Rough figures, taken from calculations and perturbed at random

m-ZrO2, magnesium–chlorine complex (Mg_{Zr}–Cl_{O}) by approximate DFT-HSE06 (remark: the host may rearrange around Cl_O–Mg_Zr(+1)) => binding energy (positive if they attract) (Cl_O(+1) + Mg_Zr(0) → Cl_O–Mg_Zr(+1)) 1.9 eV
β-Ga2O3 [C2/m], hydrogen–chlorine complex (H_{i}–Cl_{O}) by approximate DFT-HSE06 => binding energy (positive if they attract) (Cl_O(+1) + H_i(+1) + 2 e⁻ → Cl_O–H_i(0)) -0.45 eV
BN [F-43m], sulfur–magnesium complex (S_{N}–Mg_{B}) by approximate DFT-HSE06 => binding energy (positive if they attract) (Mg_B(-1) + S_N(+1) → Mg_B–S_N(0)) -0.07 eV
corundum (Al2O3), silicon–nitrogen complex (Si_{Al}–N_{O}) by approximate DFT-HSE06 (remark: some electrons of Si_Al(-3) may be the host's own) => binding energy (positive if they attract) (Fermi level at the conduction band's bottom) 0.12 eV